Estimated by a model fitted to DFT

With ML-predicted HSE06, we obtain for substitutional arsenic on the oxygen sublattice next to a hafnium vacancy in polar orthorhombic HfO2 in Pca21 (remark: shallow levels aren't counted) a thermodynamic +5/+3 level above the valence band of 1.08 eV.

With ML-estimated HSE06, we obtain for the Al_Si substitutional defect adjacent to the Cr interstitial in 4H-SiC (remark: shallow levels aren't counted) a ε(0/-1) above the valence band maximum of 3.02 eV.